Machine-learning estimates, not calculations

ML-estimated HSE06 predicts that the Mn interstitial adjacent to a single N atom replacing O in α-Al2O3 [R-3c] has a Fermi-level-dependent binding energy at mid-gap of 1.55 eV.
surrogate HSE06 gives the Sn_C-F_i complex in 4H-SiC a binding energy of the pair in charge state +1 of 1.16 eV.
ML-HSE06 gives Ni_i in the +1 charge state in HfSiO4 [I41/amd] (zircon-type) a hopping barrier for long-range diffusion of 0.46 eV.
ML-HSE06 predicts that Fe replacing a Si atom next to a Cu interstitial in α-quartz SiO2 has a binding energy (positive if they attract) (Fe_Si(-1) + Cu_i(-1) → Fe_Si–Cu_i(-2)) of -0.22 eV.
ML-HSE06 gives one Te atom in place of a host O atom directly beside an interstitial C atom in Si2N2O [Cmc21] (remark: shallow levels aren't counted) a 0/-1 thermodynamic level (from VBM) of 4.41 eV.
surrogate HSE06 predicts that an interstitial N atom as a nearest neighbour of the N_Ge substitutional defect in zinc-blende SiGe [F-43m] (an ordered alloy) has a binding energy associated with N_Ge(0) + N_i(0) → N_Ge–N_i(0) of 1.88 eV.
ML-HSE06 gives the nearest-neighbour configuration of a single C atom replacing Zr and Mn at an interstitial site in monoclinic ZrO2 [P21/c] a binding energy (positive if they attract) (C_Zr(-1) + Mn_i(0) → C_Zr–Mn_i(-1)) of 2.66 eV.
ML-predicted HSE06 predicts that the first-neighbour pair formed by the S_N substitutional defect and As at a site normally held by N in wurtzite AlN has a neutral binding energy of 0.08 eV.
ML-predicted HSE06 gives C on the Ge site next to Pd at a Ge site in α-Ge a binding energy when E_F lies at the conduction band's bottom of 0.29 eV.
surrogate r2SCAN predicts that interstitially diffusing N in charge state -3 in monoclinic HfO2 has a hopping barrier for long-range diffusion of 2.29 eV.
ML-predicted HSE06 predicts that one F atom in an interstitial position and a single As vacancy on neighbouring sites in cubic GaAs has a binding energy (positive if they attract) (v_As(+1) + F_i(-1) → v_As–F_i(0)) of 1.62 eV.
estimated HSE06 gives the Sb_Mo-Zn_Mo pair in molybdenite (MoS2) [P63/mmc] a pair binding energy for a Fermi level at the conduction band's bottom of -1.01 eV.
ML-estimated HSE06 predicts that the Ca_Be-Cr_i complex in wurtzite BeO has a binding energy of the pair in charge state -2 of 1.14 eV.
ML-HSE06 gives the W-on-B substitution directly beside Ca at a site normally held by B in h-BN [P63/mmc] a binding energy in the neutral charge state of 3.37 eV.
surrogate HSE06 gives a vacancy left by a missing Zr atom as a nearest neighbour of a single Mn interstitial in zircon (ZrSiO4) (remark: shallow levels aren't counted) a +1/-1 level relative to the VBM of 2.04 eV.
ML-predicted HSE06 predicts that the Ge_Ga-Ga_i pair in beta-Ga2O3 [C2/m] (remark: shallow levels aren't counted) has a thermodynamic +4/+2 level above the valence band of 3.11 eV.